Machine-learning estimates, not calculations

When a film of V$_{2}$Se$_{9}$(110) on K$_{2}$PtS$_{2}$(011) is calculated with ML-estimated r2SCAN+rVV10, the ideal work of separation (W$_{sep}$) is 0.37 J/m2.
When Fm-3m YP(100) on P63/mmc Dy(10-10) is calculated with ML-estimated r2SCAN+rVV10, the ideal work of separation (W$_{sep}$) is 1.57 J/m2.
We ran ML-estimated r2SCAN+rVV10 on a film of NdHg(111) on RuAl$_{2}$(001) (remark: this method failed a lab check: work of separation) and found that its ideal work of separation (W$_{sep}$) is 2.38 J/m2.
When the CuAu(101)–KTaO$_{3}$(110) interface is calculated with ML-estimated r2SCAN+rVV10 (remark: this method failed a lab check: a work of adhesion's change between two substrates), the separation work is 0.72 J/m2.
We ran ML-estimated r2SCAN+rVV10 on a film of tetragonal PbTiO$_{3}$(100) on SrZn$_{2}$P$_{2}$(10$\bar{1}$1) and found that its ideal work of separation (W$_{sep}$) is 1.2 J/m2.
When a film of NdAlO$_{3}$(11$\bar{2}$0) on InAs(110) is calculated with ML-estimated r2SCAN+rVV10, the ideal work of separation (W$_{sep}$) is 0.77 J/m2.
When a film of LaRu$_{2}$(111) on MgI$_{2}$(0001) is calculated with ML-estimated r2SCAN+rVV10 (remark: this method failed a lab check: work of separation), the ideal work of separation (W$_{sep}$) is 0.48 J/m2.
When Ag(111) on PbO(001) (litharge structure) is calculated with ML-estimated r2SCAN+rVV10 (remark: this method failed a lab check: a work of adhesion's change between two substrates), the separation work is 0.63 J/m2.
When a film of VNi$_{3}$(001) on NiGe(001) is calculated with ML-estimated r2SCAN+rVV10, the ideal work of separation (W$_{sep}$) is 3.74 J/m2.
When a film of Ti$_{5}$Si$_{4}$(001) on NbAs(001) is calculated with ML-estimated r2SCAN+rVV10, the ideal work of separation (W$_{sep}$) is 4.37 J/m2.
We ran ML-estimated r2SCAN+rVV10 on a film of SrHg(100) on NbGa$_{3}$(112) and found that its ideal work of separation (W$_{sep}$) is 1.82 J/m2.
When a film of WSi$_{2}$(110) on PbSe(111) is calculated with ML-estimated r2SCAN+rVV10 (remark: this method failed a lab check: work of separation), the ideal work of separation (W$_{sep}$) is 1.02 J/m2.